In place of calculations or measurements, all entries below give a machine-learned model's estimate of what the named method would yield. Some random noise has been added.

The relaxed adhesion energy (work per area to split the interface, minimized over which surface keeps the impurity) obtained with estimated r²SCAN for Ru(0001)/Ta2C(01-12) (anti-CdI2 structure) with 9.9 atoms/nm² of Zr between film and substrate (remark: not checked against measurements) is 3.54 J/m^2.
Next is an interface holding 1.2e15 Cl atoms per square centimetre between Nb(110) and B-terminated Ta2B(001) (CuAl2 structure) (remark: this method has passed no lab check, and failed one on pairs that react), where estimated r2SCAN+rVV10 puts the relaxed adhesion energy (work per area to split the interface, minimized over which surface keeps the impurity) at about 0.41 J/m^2.
We consider the interface between Al3Sc(111) and HfSi(210) (FeB structure) containing Si impurities at 5.7e14 cm⁻² (remark: not checked against measurements), for which the estimated r²SCAN relaxed film-substrate work of separation is 1.9 J/m^2.
Question: For CaF2(110) (fluorite structure) covered first with a sheet density of 1.2e15 Ti atoms per cm² and then with La(111) (remark: this method failed a lab check: a work of adhesion's change between two substrates), what is the relaxed interfacial work of separation in estimated r2SCAN+rVV10? Answer: 0.9 J/m^2.
